Estimates, from a fitted model

# ML-estimated band-gap energy [eV]; ML-estimated Debye temperature [K]; ML-estimated bulk modulus B [GPa]
Cu2.07Cd0.159Zn0.901Sn0.86Si0.1Se4 1.11 244 62
BaPF 1.16 277 51
Li2CdSn3S8 2.00 267 54
CsLi11La3As7 1.06 336 42.1
NdVI5O16 3.20 253 37.8
ordered Zn0.2Hg0.8Se 0.40 162 55
MgSb2Ni3O9 [P-3c1, no. 165] 2.99 541 177
Mn0.75Ti0.25O2 1.26 704 202
KZn4(LaO3)3 3.57 381 107
Ni3Mo2SI2O16 2.96 321 48.8
Ta2Cd4O9 3.57 340 146
BaAg2Ge0.75Sn0.25S4 2.02 209 44.4
Sb1.9Ni0.1S3 1.51 216 27.9
MgCu3Mn4O12 1.00 580 192
Ag8SiSe6 [Pna2_1, no. 33] 1.11 151 47.9
AgGeSe4Sn 1.28 176 32.1
Cu0.97Dy0.03O 1.32 363 133
Li0.5Sn0.96Ge0.04Pb1.75S4 1.60 201 36.8
LiC0.05N2.95 4.93 376 20.4
Pd2(SO4)F2 2.29 237 33.0
Cl2O3 3.66 191 12.1
NaNdSe2 2.84 239 38.6
Co3Cl2O2 3.30 289 58
Al2PdBr8 2.44 123 8.9
LiCo3Ge2O6 2.62 470 124
CsHo2Ag3O5 2.93 244 90
Zn1.2Be0.8GeO4 5.17 493 141
GaCuSe1.24S0.76 1.95 291 78
MnFe(CrSe3)2 0.55 254 53
Sb2WSe6 0.95 169 29.6
SrNaGaS3 3.60 280 38.3
CsK1.98Rb0.02BiCl6 3.28 159 15.1